Machine-learning estimates, not calculations

Within ML-estimated r²SCAN+rVV10, the tetragonal Hf2Si(101)/cubic NaF(100) interface (remark: this method failed a lab check: work of separation) is found to have a work of separation of 0.86 J m⁻². Within ML-estimated r²SCAN+rVV10, R-3c CaCO3(10-14) on R3m KBrO3(11-20) is found to have a work of separation of 0.53 J m⁻². Within ML-estimated r²SCAN+rVV10, the hexagonal Hf5Ge3(10-10)/orthorhombic FeB(210) interface is found to have a work of separation of 3.85 J m⁻². Im-3m W(110) on P-3m1 CaMg2Bi2(0001) was studied in ML-estimated r²SCAN+rVV10 (remark: this method failed a lab check: work of separation), where its work of separation equals 1.97 J m⁻². Within ML-estimated r²SCAN+rVV10, the hexagonal MgB2(10-11)/tetragonal InGaSb2(100) [zincblende (110)] interface (remark: this method failed a lab check: work of separation) is found to have a work of separation of 1.23 J m⁻². the monoclinic HfTe3(001)/rocksaline MgMoN2(0001) interface was studied in ML-estimated r²SCAN+rVV10 (remark: this method failed a lab check: work of separation), where its work of separation equals 1.37 J m⁻². the tetragonal SnO2(110)/cubic InSb(110) interface was studied in ML-estimated r²SCAN+rVV10, where its work of separation equals 1.08 J m⁻². the cubic GaAs(110)/cubic Lu2Ti2O7(110) interface was studied in ML-estimated r²SCAN+rVV10, where its work of separation equals 0.49 J m⁻². Within ML-estimated r²SCAN+rVV10, Ce(111)/lithium metasilicate-type Li2SiO3(100) (remark: this method failed a lab check: a work of adhesion's change between two substrates) is found to have a work of separation of 0.96 J m⁻². the tetragonal CdAs2(110)/hexagonal InN(10-10) interface was studied in ML-estimated r²SCAN+rVV10, where its work of separation equals 1.14 J m⁻². Within ML-estimated r²SCAN+rVV10, the cubic YZn(111)/hexagonal NbSe2(0001) interface is found to have a work of separation of 2.3 J m⁻². Within ML-estimated r²SCAN+rVV10, the cubic ZrO2(111)/rhombohedral GaF3(0001) interface is found to have a work of separation of 1.34 J m⁻². Within ML-estimated r²SCAN+rVV10, P6/mmm NbB2(10-11) on Cmcm TiSi2(001) is found to have a work of separation of 2.59 J m⁻². Within ML-estimated r²SCAN+rVV10, the hexagonal Ta2AlC(0001)/B2 PrMg(110) interface is found to have a work of separation of 2.98 J m⁻². Within ML-estimated r²SCAN+rVV10, the CsCl-type TmTl(110)/hexagonal Tm(0001) interface is found to have a work of separation of 2.25 J m⁻². the hexagonal AlB2(10-11)/bcc Na(111) interface was studied in ML-estimated r²SCAN+rVV10, where its work of separation equals 1.21 J m⁻². Within ML-estimated r²SCAN+rVV10, Pbcn Mo2C(101) on P-3m1 Pr2O3(01-11) (remark: this method failed a lab check: work of separation) is found to have a work of separation of 2.09 J m⁻². Within ML-estimated r²SCAN+rVV10, the cubic Nb3Sn(110)/orthorhombic CaBr2(110) interface (remark: this method failed a lab check: work of separation) is found to have a work of separation of 0.82 J m⁻². RuAl(110)/rhombohedral trifluoride-type AlF3(10−10) was studied in ML-estimated r²SCAN+rVV10 (remark: this method failed a lab check: a work of adhesion's change between two substrates), where its work of separation equals 0.98 J m⁻². the B27-TiB(001)/rhombohedral KLaS2(0001) interface was studied in ML-estimated r²SCAN+rVV10 (remark: this method failed a lab check: work of separation), where its work of separation equals 0.43 J m⁻². Within ML-estimated r²SCAN+rVV10, the tetragonal Ta2B(211)/B2 TiRe(100) interface is found to have a work of separation of 5.91 J m⁻². Within ML-estimated r²SCAN+rVV10, the cubic RuAl(100)/tetragonal Hf2Si(001) interface is found to have a work of separation of 6.39 J m⁻². Within ML-estimated r²SCAN+rVV10, the rhombohedral IrF3(01-12)/c-BN(110) interface is found to have a work of separation of 1.09 J m⁻². Within ML-estimated r²SCAN+rVV10, Sr(001)/HfO2(001) (tetragonal zirconia type) (remark: this method failed a lab check: a work of adhesion's change between two substrates) is found to have a work of separation of 1.15 J m⁻².